Estimated by a model fitted to DFT

Crystal  Space group  System  Theory  Result
2H-WSe2  P63/mmc  Mo_W-Si_W complex  ML-predicted HSE06  binding energy when E_F lies at the conduction band's bottom -0.18 eV
monoclinic HfO2  P21/c  nearest-neighbor pair of Te substituting for O and Fe replacing a Hf atom  surrogate HSE06  energy lowering upon pairing, Fe_Hf(+1) + Te_O(+6) → Fe_Hf–Te_O(+7) 1.5 eV
diamond  -  In substituting for C next to Be occupying one C site  ML-predicted HSE06  equilibrium binding energy at the conduction band's bottom -1.88 eV
zinc-blende GaAs  F-43m  Sc on Ga's site next to Zr on Ga's site  ML-predicted HSE06  binding energy for Sc_Ga(0) + Zr_Ga(+1) → Sc_Ga–Zr_Ga(+1) 0.03 eV
4H-SiC  -  Sn on C's site next to interstitial F  ML-estimated HSE06  binding energy evaluated at the conduction band's bottom 0.51 eV
wurtzite AlN  -  nearest-neighbor pair of the N vacancy and Ba on the Al site  ML-estimated HSE06  binding energy (positive if they attract) (between neutral defects) 5.35 eV
2H-WS2  P63/mmc  nearest-neighbour configuration of C substituting for W and F at a site normally held by S  ML-predicted HSE06  neutral binding energy 1.64 eV
wurtzite GaN  P63mc  substitutional Hf on the Ga sublattice paired with Re on the Ga site  ML-predicted HSE06  binding energy (positive if they attract) (Hf_Ga(+1) + Re_Ga(+2) → Hf_Ga–Re_Ga(+3)) -0.75 eV
rock-salt MgO  -  Br_O-Sc_Mg complex  estimated HSE06  binding energy for Br_O(+1) + Sc_Mg(0) → Br_O–Sc_Mg(+1) 0.28 eV
α-SnO  P4/nmm  Mn_i-Na_i complex  ML-estimated HSE06  binding energy of the pair in charge state +3 -0.28 eV
h-BN  P63/mmc  K on B's site next to Zn on B's site  estimated HSE06  binding energy at E_F = the conduction band's bottom -1.21 eV
hexagonal GeO2  -  Cl on O's site next to interstitial O  ML-estimated HSE06  binding energy of the complex formed via Cl_O(+1) + O_i(+1) → Cl_O–O_i(+2) -0.67 eV